Surrogate-model predictions for materials that may not exist.

As3 Ni11 Sb3 [P-3m1] by ML-r2SCAN -> formation energy per atom -0.17 eV/atom